## Ra5Nb4O15 [P-3m1], (10-10) surface, from the bulk band edges
ML-HSE06 hybrid DFT results
ionization energy: 6.06 eV

## Ag(111) [Fm-3m]/NdRhO3(011) [Pnma]
ML-r2SCAN+rVV10 results
remark: this method failed a lab check
work of separation: 1.42 J/m²